formula & symmetry & case & functional & remark & result \\
\hline
TaSbS5 & P21/c & (010) surface & ML-r2SCAN meta-GGA & - & surface energy 0.11 J m-2 \\
AuHf3S6 & C2/m & - & ML-r2SCAN+rVV10 & - & E_form -1.51 eV atom⁻¹ \\
B5Sn2Bi5 (10-2) surface & P1, no. 1 & - & ML-RPBE & - & electron work function 3.95 eV \\
AgZn2MnAs4 & I-42m, no. 121 & - & ML-HSE06 hybrid DFT & - & estimated band gap 0.00 eV \\
Pb3Er8Ga5Cu24 & Cm & (100) surface & ML-r2SCAN+rVV10 & - & surface energy 1.41 J m-2 \\
interface of InAs1−xPx (x = 0.25) with InP1−xSbx (x = 0.25), strained to InAs0.125P0.875 (001) & - & - & ML-HSE06 + SOC & this method failed a lab check & ΔE_c (InP0.75Sb0.25 relative to InAs0.75P0.25) 0.27 eV \\
ZnO(10-10) with a ScAs overlayer & - & - & ML-r2SCAN with HSE06 band edges & this method failed a lab check & Φ_Bn -0.16 eV \\
Os(0001) in contact with rutile-type ZnF2(110) & - & - & ML-r2SCAN+rVV10 with HSE06 band edges & - & Φ_Bn 1.96 eV \\
MoRu3Si2 (110) surface & P4/mmm, no. 123 & - & an ML model of the study of adsorption in HSE06+D4 (starting from r2SCAN+rVV10's structures) & - & E_ads(S) from HSE06+D4 -2.60 eV \\
VRh4Mn4 (211) surface & I4/mmm, no. 139 & - & ML-r2SCAN meta-GGA & - & electron work function 4.17 eV \\
Fm-3m TiC(100) on C2/m ZnV2O6(201) & - & - & ML-r2SCAN+rVV10 with HSE06 band edges & this method failed a lab check & Φ_Bn 0.55 eV \\
Cu2AlHfO4 & P-3m1, no. 164 & - & ML-r2SCAN+U and HSE06 & - & static dielectric constant ε_0 10.9 \\
MgTc3SnMo7Se6 & P-1, no. 2 & - & ML-r2SCAN+rVV10 & - & estimated band gap 0.00 eV \\
monolayer PbI2 on Ru(0001) & - & - & ML-r2SCAN+rVV10 with HSE06 band edges & this method failed a lab check & Φ_Bn 0.02 eV \\
MnGe2O6 (001) surface & P42/mnm, no. 136 & - & an ML model of the study of adsorption in HSE06 (starting from r2SCAN's structures) & - & energy of oxygen adsorption with the Heyd–Scuseria–Ernzerhof (HSE06) functional 3.21 eV \\
ZnAlON & Pca21, no. 29 & temp. 300 K & ML-r2SCAN meta-GGA & - & isotopically pure lattice thermal conductivity 28.6 W/m·K \\